Surrogate-model predictions

1. alpha-aluminum oxide [R3̄c], Si_Al-Cuᵢ pair: estimated HSE06 hybrid DFT (remark: shallow levels aren't counted) (2+/0) CTL below the CBM 2.23 eV
2. monoclinic ZrO2 [P21/c], Al on Zr's site next to C on Zr's site: estimated HSE06 hybrid DFT (remark: shallow levels aren't counted) (2+/+) CTL below the CBM 4.58 eV
3. rutile titanium dioxide, Nb_Ti-S_O pair: ML-predicted HSE06 hybrid DFT (remark: shallow levels aren't counted) (+/0) CTL below the CBM 0.29 eV
4. rhombohedral LAO, Re_Al-Si_Al pair: surrogate HSE06 hybrid DFT (remark: shallow levels aren't counted) (+/0) CTL below the CBM 0.81 eV
5. wurtzite gallium nitride, F_N-Sr_Ga pair: ML-HSE06 hybrid DFT (remark: shallow levels aren't counted) (+/-) CTL below the CBM 0.16 eV
6. zirconium silicate [I4₁/amd], C_Si-Cl_O pair: ML-HSE06 hybrid DFT (remark: shallow levels aren't counted) (3+/2+) CTL below the CBM 6.31 eV
7. β-silicon nitride, Ge_Si-S_N pair: surrogate HSE06 hybrid DFT (remark: shallow levels aren't counted) (-/3-) CTL below the CBM 0.22 eV
8. magnesium oxide [Fm3̄m], Coᵢ-Mgᵢ pair: surrogate HSE06 hybrid DFT (remark: shallow levels aren't counted) (0/-) CTL below the CBM 0.25 eV